Compound & Functional & Unrelaxed W$_{sep}$ [J m⁻²] \\
\hline
CoSi$_{2}$(111)/single-layer ZrSe$_{2}$ contact & ML-r²SCAN+rVV10 & 0.7 \\
Rh(111)/single-layer MoSe$_{2}$ contact & ML-r²SCAN+rVV10 & 1.4 \\
VTe$_{2}$/single-layer GaSe contact & ML-r²SCAN+rVV10 & 0.3 \\
Rh(111)/single-layer SnS contact & ML-r²SCAN+rVV10 & 2.0 \\
TiN(100)/single-layer phosphorene contact & ML-r²SCAN+rVV10 & 0.9 \\
NiSi$_{2}$(111)/single-layer arsenene contact & ML-r²SCAN+rVV10 & 0.7 \\
Re(10$\bar{1}$0)/single-layer GaTe contact & ML-r²SCAN+rVV10 & 2.0 \\
VS$_{2}$/single-layer MoSSe (Se side down) contact & ML-r²SCAN+rVV10 & 0.3 \\
monolayer GaS on Ga(010) & ML-r²SCAN+rVV10 & 0.2 \\
ZrC(100)/single-layer GeSe contact & ML-r²SCAN+rVV10 & 1.0 \\
Au(110)/single-layer GeSe contact & ML-r²SCAN+rVV10 & 1.1 \\
RuAl(110)/single-layer PbI$_{2}$ contact & ML-r²SCAN+rVV10 & 1.2 \\
monolayer PdSe2 on Ta2Se & ML-r²SCAN+rVV10 & 0.4 \\
ZrSiS/single-layer MoSe$_{2}$ contact & ML-r²SCAN+rVV10 & 0.3 \\
TiTe$_{2}$/single-layer Sb$_{2}$Te$_{3}$ contact & ML-r²SCAN+rVV10 & 0.3 \\
Ir(100)/single-layer MoSe$_{2}$ contact & ML-r²SCAN+rVV10 & 1.5 \\
Ti(11$\bar{2}$0)/single-layer HfS$_{2}$ contact & ML-r²SCAN+rVV10 & 3.7 \\
monolayer MoSSe (S side down) on In(101) & ML-r²SCAN+rVV10 & 0.5 \\
Cd(0001)/single-layer BiOCl contact & ML-r²SCAN+rVV10 & 0.3 \\
monolayer Bi2Se3 on Cd(10-10) & ML-r²SCAN+rVV10 & 0.5 \\
monolayer MoSSe (S side down) on In(001) & ML-r²SCAN+rVV10 & 0.5 \\
Sn(100)/single-layer ZrS$_{2}$ contact & ML-r²SCAN+rVV10 & 0.5 \\
monolayer WSe2 on Ti(11-20) & ML-r²SCAN+rVV10 & 1.7 \\
NiSi$_{2}$(110)/single-layer WSSe (Se side down) contact & ML-r²SCAN+rVV10 & 0.4 \\